Task: estimate the ML-HSE06 hybrid DFT result for a vacancy on the samarium sublattice (V$_{Sm}$) in Sm$_{2}$CuPSe$_{4}$ (space group I-4, No. 82) (remark: further charges may be stable; 4f levels left out).
Answer: E$_{c}$ − ε(0/−1) 1.34 eV